Compound, Space group, System, Theory, Remark, Result
AgMg₂AlS₄ (silver magnesium aluminum sulfide), I4̄2m, -, ML-HSE06, -, predicted E_g 3.62 eV
InP/Al₀.₆₂₅Ga₀.₃₇₅As₀.₆₈₇₅Sb₀.₃₁₂₅ on InAs(001), -, -, ML-HSE06 + SOC, this method failed a lab check, conduction band offset E_c(Al₀.₆₂₅Ga₀.₃₇₅As₀.₆₈₇₅Sb₀.₃₁₂₅) − E_c(InP) 0.50 eV
Na₄Y₃BiS₈ (sodium yttrium bismuth sulfide), R3̄m, "yttrium self-interstitial, growth conditions giving the lowest defect formation energy", ML-r²SCAN with HSE06 band edges, further charges may be stable, defect formation energy E^f for a mid-gap Fermi level 2.95 eV
Ba₀.₅Pb₀.₅ZrO₃/K₀.₅Na₀.₅NbO₃ on GdScO₃(001), -, -, an ML model of a dielectric-dependent hybrid + SOC, this method failed a lab check, valence band offset E_v(Ba₀.₅Pb₀.₅ZrO₃) − E_v(K₀.₅Na₀.₅NbO₃) 0.68 eV
AgC₃ON₃, Pbca, -, ML-r²SCAN, -, effective mass of a hole (m*_h) 4.0 m₀
a-Ta₀.₅₂Nb₀.₂₃La₀.₁₃Hf₀.₁₂O₂.₃₁, -, -, ML-r²SCAN with HSE06's shift, a learned potential made the glass; this method failed a lab check, predicted Tauc gap 4.51 eV
Rb₈Ac₆LaBiS₁₆, C2/m, -, ML-r²SCAN+rVV10, -, average electron effective mass 1.25 m₀
Li₂La₅Mn₅V₃O₂₀, Pnma, -, ML-r²SCAN+U, -, effective mass of a hole (m*_h) 6.9 m₀
Pr-Ir-Ga compound PrIr₄Ga, Pmma, -, ML-r²SCAN, -, G 87 GPa
Ac₃GeTe₂I, I4₁22, -, ML-r²SCAN+rVV10, -, average electron effective mass 0.39 m₀
Sr5Nb2O9, I4/mmm, -, ML-PBEsol, -, electron-phonon resistivity at 300 K 33.1 μΩ cm
a-Al₀.₄₄Ta₀.₃₉Mg₀.₁₇O₁.₈₀₅, -, -, ML-r²SCAN, a learned potential made the glass, static dielectric constant ε_0 12.6